| crystal | space group | case | method | remark | result |
|---|---|---|---|---|---|
| cubic Li3BN2 | Ia-3, No. 206 | - | ML-HSE06 | - | electronic permittivity 3.5 |
| monoclinic Ca3Cr2HfO9 | C2, No. 5 | - | ML-HSE06 | - | predicted band gap 2.3 eV |
| monoclinic CrNiIr(010) surface | P21/m, No. 11 | - | ML-r2SCAN | - | work function 4.9 eV |
| Cu(100)/monolayer WSi2N4 contact | - | - | ML-r2SCAN+rVV10 with HSE06 band edges | this method failed a lab check | electron barrier 0.7 eV |
| orthorhombic La3Al8Ge4Pd3(001) surface | Amm2, No. 38 | - | ML-LDA | - | work function 3.9 eV |
| tetragonal TlZn2ScS4(112) surface | I-42m, No. 121 | from the bulk band edges | ML-r2SCAN | - | ionization energy 6.0 eV |
| cubic LiRu2Si | Fm-3m, No. 225 | - | ML-r2SCAN | - | formation energy -0.3 eV/atom |
| monoclinic BiB3O6 | P21/c, No. 14 | substitutional Be impurity at the B site | ML-PBE0 | further charges may be stable | transition level above valence band (0/-1) 1.0 eV |
| tetragonal GdAmB8O16 | P42/mnm, No. 136 | neutral O-site vacancy, O-rich conditions | ML-r2SCAN | - | formation energy 3.0 eV |
| C13H13ITe4S | P-1 | - | ML-r2SCAN+rVV10 | - | predicted band gap 1.2 eV |
| orthorhombic La4RuGa | Pnnm, No. 58 | - | ML-r2SCAN+rVV10 | - | shear modulus 17 GPa |
| a-Al2O3–PbTc interface | - | - | ML-r2SCAN | a learned potential made the glass | unrelaxed work of separation 0.3 J/m² |
| rhombohedral Ni2In2F | R-3m, No. 166 | - | ML-r2SCAN | - | bulk modulus 91 GPa |
| Nb(110)/ZnWO4(010) (wolframite type) interface | - | - | ML-r2SCAN+rVV10 | this method failed a lab check | work of separation 2.1 J/m² |
| NiSi2(111)/monolayer MoTe2 contact | - | - | ML-r2SCAN+rVV10 with HSE06 band edges | this method failed a lab check | electron barrier 0.6 eV |
| monoclinic SrCuGaS3 | P21/m, No. 11 | - | ML-r2SCAN | - | mean electron effective mass 0.4 m_e |
| SmCoGe3 | I4mm | (110) surface | ML-r2SCAN | - | work function 4.1 eV |
| tetragonal Cr3Cu2(110) surface | I4/mmm, No. 139 | - | ML-r2SCAN+rVV10 | - | surface energy 2.3 J/m2 |
| monoclinic La2Ti4AlCr5Ga7 | C2/m, No. 12 | - | ML-r2SCAN | - | formation energy -0.4 eV/atom |
| monoclinic La6RhO5(201) surface | C2/m, No. 12 | - | ML-r2SCAN | - | surface energy 0.8 J/m2 |
| Si0.49Zr0.36La0.15O1.925 glass | - | - | ML-r2SCAN | a learned potential made the glass | static dielectric constant 12 |
| As8Ge4P88 glass | - | - | ML-r2SCAN with HSE06's shift | a learned potential made the glass; this method failed a lab check | predicted Tauc gap 1.5 eV |
| monoclinic SrNdAlGeO6(100) surface | C2/c, No. 15 | - | ML-r2SCAN | 4f levels left out | ionization energy 6.3 eV |
| MgTi2Si2Mo2O12 | R-3m | - | ML-r2SCAN+U | - | hole mass 7 m_e |
| As56Se36Te8 glass | - | - | ML-r2SCAN+D3 | a learned potential made the glass | formation energy 0.0 eV/atom |
| orthorhombic Hf2Ta6MoZn3 | Cccm, No. 66 | - | ML-r2SCAN | - | formation energy 0.0 eV/atom |
| amorphous Mo43Hf34Si23 oxide | - | - | ML-r2SCAN with HSE06's shift | a learned potential made the glass; this method failed a lab check | predicted Tauc gap 4.1 eV |
| Zn4TiO5 | Cmc21 | (100) surface | ML-RPBE | - | adsorption energy of OOH by RPBE 3.1 eV |
| cubic NaCl(110)/cubic Ag2O(110) interface | - | - | ML-r2SCAN+rVV10 | this method failed a lab check | work of separation 0.8 J/m² |
| Hf5Ge3As | P63/mcm | - | ML-r2SCAN | - | shear modulus 91 GPa |
| orthorhombic PdSiSe3 | Cmmm, No. 65 | - | ML-r2SCAN+rVV10 | without LO-TO splitting | highest zone-center phonon frequency 491 cm-1 |
| P2/c ZnWO4(010) on Pbca HfO2(001) | - | - | ML-r2SCAN+rVV10 | this method failed a lab check | work of separation 1.9 J/m² |